Estimates, from a fitted model

# ML-estimated lattice constant c [Å]; ML-estimated linear expansion coefficient [10⁻⁶/K]
GaPSe₃ [No. 146]: 14.88 13
Sr₄NaAuSe₈ [No. 139]: 8.98 18
Se₂GaO₅ [No. 130]: 9.06 18
TbBiAu [No. 186]: 7.56 13
BaP [No. 189]: 6.02 14
K₂CuSb₃ [No. 115]: 11.66 29
SmRu₄Ge₆ [No. 121]: 8.69 10
Sr₂ZnGe₂Se₆S [No. 113]: 6.83 14
Ba6Sr(ClF6)2 [P-6]: 5.69 24
KGdSe₂ [No. 166]: 23.39 17
Al4C2.82O0.18 [R-3m]: 28.67 8
Si2Cr4V6O25 [P-3]: 7.19 7.3
HoCu7.6Ga4.4 [I4/mmm]: 7.82 16
DyScSn [I4/mmm]: 11.60 12
AuAgC₂ [No. 187]: 6.34 13
LiBeAs₀.₄₃P₀.₅₇ [No. 129]: 7.20 15
BaGaAs₂Rh [No. 139]: 14.90 13
Ba₂P [No. 139]: 20.37 20
Ag3BeCl5 [P4/ncc]: 10.09 26
CePd₀.₉₆Cu₀.₀₄Hg [No. 189]: 3.689 16
SrCa2(MnP)6 [I4/mmm]: 9.46 15
FeC₂H₃O₅ [No. 122]: 8.01 15
Pr₂Pd₂Sn [No. 127]: 3.675 14
CuGa0.73In0.27Te2 [I-42d]: 12.99 10
Mg₅TiAl₁₄HS₂₈ [No. 164]: 11.67 11
K₂(N₃)I [No. 127]: 7.88 40
Cs10Ni9H25 [P63/mcm]: 6.55 27
MgMnZnSi₄NiO₁₂ [No. 148]: 13.21 6.8
Co₀.₈₈Ni₂.₁₂Sn₂S₂ [No. 166]: 14.61 15
TaYGe [No. 129]: 10.04 9
Rb₂Nb₆PbCl₁₈ [No. 148]: 20.88 22
SrAg₂.₀₇Ge₁.₉₃ [No. 139]: 11.02 18